Estimates, from a fitted model

-- ML-estimated band gap of BaLi2Ta2O7 is 3.65 eV
-- ML-estimated lattice constant of SrYTiFeO6 (Pm-3m, No. 221) is 4.913 ångströms
-- ML-estimated rigidity of VNbFe2O8 is 61 GPa
-- ML-estimated heat conductivity of Zn0.86Cd0.14Te is 3.00 W m⁻¹ K⁻¹
-- ML-estimated heat conductivity of Rh15In2S15 is 5.4 W m⁻¹ K⁻¹
-- ML-estimated band gap of Li0.4Na1.6O2 is 3.04 eV
-- ML-estimated atomic volume of MgCu2AsH7O9 is 8.92 Å³
-- ML-estimated rigidity of Al0.99Sn0.01 is 19.8 GPa
-- ML-estimated band gap of CaIn2(P2O7)2 is 2.38 eV
-- ML-estimated band gap of Sn2SiO4 [P42/mbc, No. 135] is 3.44 eV
-- ML-estimated band gap of KIn0.9Y0.1Te2O6 is 4.52 eV
-- ML-estimated bulk modulus of YSi12Os4 is 206 GPa
-- ML-estimated enthalpy of formation from the elements of Na3H5Mn is 0.08 eV/atom
-- ML-estimated band gap of NbLi3Te4 is 1.42 eV
-- ML-estimated band gap of Cd3B7IO13 is 5.30 eV
-- ML-estimated Debye temperature of LuGa6Se6 is 206 K